# Neural-network predictions for known or invented materials

Calculations on BaRaLa2MgTi3O12 (P-1, no. 2) (temperature: 300) with ML-DFT-r2SCAN yield a mean lattice thermal conductivity with one isotope of each element at 300 K by the Boltzmann equation in r2SCAN of 2.2 W/(m K).
Calculations on Ti3Pt4As4 (I-42m) (at 300 K) with ML-DFT-r2SCAN yield an isotopically pure lattice thermal conductivity of 13 W/(m K).
Calculations on Mg4Zn3Ni13O20 (P2/m, no. 10) (at a temperature of 300 K) with ML-r2SCAN+rVV10 yield an isotopically pure lattice thermal conductivity of 16 W/(m K).
Calculations on Pd3GeO8 (P-43m, no. 215) with ML-DFT-r2SCAN yield a mean lattice thermal conductivity with one isotope of each element at 300 K by the Boltzmann equation in r2SCAN of 42 W/(m K).
Calculations on TiIrBi (F-43m) (at 300 K) with ML-DFT-r2SCAN yield an isotopically pure lattice thermal conductivity of 14 W/(m K).
With ML-DFT-r2SCAN, we obtain for BeScAlZrO6 (P212121) (temperature: 300) a mean lattice thermal conductivity with one isotope of each element at 300 K by the Boltzmann equation in r2SCAN of 6 W/(m K).
Calculations on CsLu2AgTe4 (Pnc2, no. 30) (at a temperature of 300 K) with ML-r2SCAN+rVV10 yield an isotopically pure lattice thermal conductivity of 0.9 W/(m K).
Calculations on Cu3Sc2IrO6 (C2/m, no. 12) (at a temperature of 300 K) with ML-r2SCAN+U yield an isotopically pure lattice thermal conductivity of 17 W/(m K).
With ML-DFT-r2SCAN, we obtain for Li3Tm3Te2O12 (Ia-3d) a mean lattice thermal conductivity with one isotope of each element at 300 K by the Boltzmann equation in r2SCAN of 6 W/(m K).
With ML-r2SCAN+rVV10, we obtain for Rb2Mg3Ta2B2Te4Se8 (P1, no. 1) (at a temperature of 300 K) an isotopically pure lattice thermal conductivity of 0.4 W/(m K).
Calculations on Fr2Ba3ScTlAs4 (P21/c, no. 14) (at a temperature of 300 K) with ML-r2SCAN+rVV10 yield an isotopically pure lattice thermal conductivity of 0.5 W/(m K).
With ML-r2SCAN+rVV10, we obtain for Sr2PdH4 (Pnma) (temperature: 300) a mean lattice thermal conductivity with one isotope of each element at 300 K by the Boltzmann equation in r2SCAN of 2.6 W/(m K).
With ML-DFT-r2SCAN, we obtain for Zn2TaN3 (Imm2, no. 44) (temperature: 300) a mean lattice thermal conductivity with one isotope of each element at 300 K by the Boltzmann equation in r2SCAN of 41 W/(m K).
With ML-r2SCAN+U, we obtain for Y5TlIn3FeO15 (P21) (at 300 K) an isotopically pure lattice thermal conductivity of 3 W/(m K).
With ML-DFT-r2SCAN, we obtain for Lu2Zn2O5 (Pca21, no. 29) (at a temperature of 300 K) an isotopically pure lattice thermal conductivity of 7 W/(m K).
With ML-DFT-r2SCAN, we obtain for Ba2TaN3 (C2/c, no. 15) a mean lattice thermal conductivity with one isotope of each element at 300 K by the Boltzmann equation in r2SCAN of 1.8 W/(m K).